Machine-learning estimates, not calculations

sapphire (Al2O3), complex of an iodine substitutional on oxygen and a zinc substitutional on aluminum
functional: ML-estimated HSE06
binding energy E_b (isolated defects minus complex) for I_O²⁺ + Zn_Al⁰ → (I_O–Zn_Al)²⁺: 1.81 eV

wurtzite GaN [P63mc], interstitial N next to interstitial vanadium (V, which isn't a vacancy)
functional: ML-HSE06
binding energy E_b (isolated defects minus complex) for N_i⁻ + vanadium_i⁺ → (N_i–vanadium_i)⁰: 2.26 eV

tetragonal O3SrTi [I4/mcm], complex of a scandium substitutional on strontium and chlorine in an interstitial position
functional: surrogate HSE06
remark: shallow levels aren't counted
ε(2+/+) − E_v: 1.63 eV

polar orthorhombic HfO2, B_i migration, charge state +1
functional: surrogate r2SCAN
migration barrier: 1.16 eV

YF3 [Pnma], Sc migration by the interstitial mechanism, orthorhombic, charge +3
functional: surrogate r2SCAN
migration barrier: 1.93 eV

hafnon (HfO4Si), complex of a gallium substitutional on oxygen and a germanium substitutional on hafnium
functional: estimated HSE06
binding energy E_b (isolated defects minus complex) for Ga_O⁰ + Ge_Hf⁰ → (Ga_O–Ge_Hf)⁰: 1.95 eV

AlAs, complex of a hafnium substitutional on aluminum and a lanthanum substitutional on aluminum
functional: surrogate HSE06
remark: shallow levels aren't counted
ε(+/0) − E_v: 1.94 eV

cuprite Cu2O, complex of a calcium substitutional on copper and a tungsten substitutional on copper
functional: surrogate HSE06
remark: shallow levels aren't counted
E_c − ε(2+/+): 1.03 eV

CdTe, complex of an arsenic substitutional on cadmium and a silicon substitutional on cadmium
functional: ML-predicted HSE06
binding energy E_b (isolated defects minus complex) for As_Cd⁺ + Si_Cd²⁺ → (As_Cd–Si_Cd)³⁺: -0.24 eV

3C-CSi [F-43m], complex of a chromium substitutional on carbon and a phosphorus substitutional on silicon
functional: estimated HSE06
remark: shallow levels aren't counted
ε(3+/2+) − E_v: 0.23 eV

beta-N4Si3, complex of a lithium substitutional on silicon and beryllium in an interstitial position
functional: ML-predicted HSE06
binding energy E_b (isolated defects minus complex) for Fermi level at the valence band maximum: 1.89 eV

Au, vacancy-mediated strontium diffusion on the gold sublattice
functional: ML-estimated r2SCAN
migration barrier: 1.82 eV